Learned estimates of DFT results (not first-principles results).

When Fm-3m Cu(111) on P42/nmc Zn3P2(001) is calculated with ML-r2SCAN+rVV10 with HSE06 band edges (remark: this method failed a lab check), the Schottky barrier to the conduction band is 0.81 eV.